Estimates from a network trained on simulations for known or invented materials:

Rb2SbCl5 (I4mm); ML-HSE06; predicted band gap: 4.10 eV
MgBeGa4Se8 (magnesium beryllium gallium selenide) (F-43m); ML-HSE06; predicted band gap: 1.10 eV
Sr2Ni6Hg3I2F20 (P-6); ML-DD-RSH-CAM with spin-orbit coupling; predicted band gap: 4.08 eV
Mg7HgAl16Te16Se16 (C2); ML-HSEsol; predicted band gap: 2.72 eV